crystal & space group & functional & result \\
\hline
Bi2BeO4 & P4/ncc & ML-r2SCAN with spin–orbit coupling & valence-band spin-splitting coefficient α 0.0000 eV Å \\
Pd$_{13}$Te$_{3}$ (100) deposited on Cu$_{2}$CdSiTe$_{4}$ (001) & - & ML-r2SCAN+rVV10 & closest atomic contact across the interface 2.49 Å \\